Properties predicted by machine learning for possibly hypothetical materials

BeGeO3 (space group Aem2, orthorhombic) / ML-r2SCAN / m_e*[001] 0.5 m_0